formula	space group	functional	result
NbFeSe	Pbca	ML-r²SCAN+rVV10	net magnetic moment 0.000 μB per atom
Ta$_{14}$Ga$_{9}$Si$_{2}$Bi$_{3}$	Pm	ML-r²SCAN	interband ε2 (1 eV) 37.3